Learned estimates of DFT results for real and hypothetical materials (not simulated directly).

Formula  Functional  γ<sub>int</sub> [J/m^2]
NbH<sub>2</sub>/3C-SiC(100) Schottky junction  ML-DFT-r2SCAN  1.39
PdGa/BP(001) Schottky junction  ML-DFT-r2SCAN  1.18
YRh<sub>5</sub>/CdS(000-1) Schottky junction  ML-DFT-r2SCAN  -0.80
BeCu/AlGaN<sub>2</sub>(0001) Schottky junction  ML-DFT-r2SCAN  0.11
Mg<sub>2</sub>Au/SiGe(100) Schottky junction  ML-DFT-r2SCAN  0.74
GdB<sub>2</sub>/GaAs(100) Schottky junction  ML-DFT-r2SCAN  -0.13
LaTe on ZnO(0001)  ML-DFT-r2SCAN  -1.80
LaOs<sub>2</sub>/Si(100) Schottky junction  ML-DFT-r2SCAN  -0.71
TaSi<sub>2</sub>/diamond(110) Schottky junction  ML-DFT-r2SCAN  4.23
Ni<sub>3</sub>Sn<sub>4</sub>/Si(100) Schottky junction  ML-DFT-r2SCAN  0.73
Ta<sub>5</sub>As<sub>4</sub>/3C-SiC(110) Schottky junction  ML-DFT-r2SCAN  2.44
YC2 on GaSb(001)  ML-DFT-r2SCAN  -0.16